Estimates, from a fitted model

For each compound: ML-estimated energy of formation [eV per atom]; ML-estimated atomic volume Ω [Å³/atom]
Na3SeNO3 (Pmn2_1, orthorhombic): -1.25, 14.52
AlCr3: -0.15, 12.56
NaBiF4 (sodium bismuth fluoride): -2.61, 14.33
BiNi3 (I-4, tetragonal): -0.02, 13.93
Sn3HgCl7: -1.05, 27.5
Nd2Sn2S7: -1.40, 22.1
HfAg: -0.13, 19.26
Ca3Dy: 0.02, 40.6